At the ML-r2SCAN level, AgSn on amorphous HfO2 (remark: a learned potential made the glass; this method failed a lab check) shows an EWF of 4.22 eV. At the ML-r2SCAN level, Ta3Al on amorphous Al2O3 with 4.5 O/nm² between them (remark: a learned potential made the glass; this method failed a lab check) shows an EWF of 3.99 eV. At the ML-r2SCAN level, crystalline Ta3ScLu4 on amorphous Al2O3 (remark: a learned potential made the glass; this method failed a lab check) shows an EWF of 3.42 eV. At the ML-r2SCAN level, SiO2 with a LuLa metal gate (remark: a learned potential made the glass; this method failed a lab check) shows an EWF of 3.19 eV. At the ML-r2SCAN level, HfO2 with a MnCr metal gate (remark: a learned potential made the glass; this method failed a lab check) shows an EWF of 3.98 eV. According to ML-r2SCAN, BiSn on amorphous Al2O3 (remark: a learned potential made the glass; this method failed a lab check) has an EWF of 4.33 eV. According to ML-r2SCAN, HfSiO4 with a crystalline V3ZrC4 metal gate (remark: a learned potential made the glass; this method failed a lab check) has an EWF of 4.59 eV. According to ML-r2SCAN, Al2O3 with a SnBi metal gate (remark: a learned potential made the glass; this method failed a lab check) has an EWF of 4.32 eV.